| compound | space group | case | method | remark | result |
|---|---|---|---|---|---|
| S₀.₅₉Si₀.₂₄Ga₀.₁₇ glass | - | - | ML-r2SCAN+D3 | a learned potential made the glass | formation energy per atom (ΔEf) -0.6 eV per atom |
| trigonal Cu₁₆Hg₇GeI₂₄Br₈ | P-3, trigonal | - | ML-r2SCAN+rVV10 | - | mh 3.0 m_0 |
| carbon-hydrogen glass (81 at.% C and 19 at.% H, mass density 1.951 g cm⁻³) | - | - | ML-r2SCAN+rVV10 | a learned potential made the glass | modulus of elasticity 182 GPa |
| monoclinic HfTi₃S₄O₄ | Pm, monoclinic | - | ML-r2SCAN meta-GGA | - | clamped-ion dielectric permittivity ε(∞) 9 |
| Zr-terminated ZrB₂ (0001)–Cu (001) interface | - | - | ML-r2SCAN+rVV10 | this method failed a lab check | interfacial cleavage energy 4.1 J m-2 |
| orthorhombic neodymium oxide (Nd₂O₃) | Pccn, orthorhombic | (010) surface plane, from the bulk band edges | ML-HSE06 hybrid DFT | 4f levels left out | VBM depth below vacuum 5.2 eV |
| BeO (10-10) on top of Ge (110) | - | - | ML-r2SCAN+rVV10 | this method failed a lab check | work of separation (WoS) 0.5 J m-2 |
| trigonal intermetallic Sr₃LaAl₄Ag₁₆ | P-3, trigonal | - | ML-r2SCAN meta-GGA | - | incompressibility 69 GPa |
| W | Im-3m | dilute Ti solute | ML-r2SCAN meta-GGA | - | solution energy relative to the elemental solute -0.7 eV |
| cubic intermetallic ScRh₄In₃ | Im-3m, cubic | neutral vacancy on the In sublattice, In-rich | ML-r2SCAN meta-GGA | - | ΔEf 2.1 eV |
| monoclinic NaRb(SeH)₂ | Pm, monoclinic | - | ML-HSE06 hybrid DFT | - | estimated VBM–CBM gap 3.6 eV |
| rhombohedral Sn₂Sb₂V₃ | R-3m, rhombohedral | neutral vacancy on the vanadium sublattice, V-rich | ML-r2SCAN+rVV10 | - | ΔEf 1.2 eV |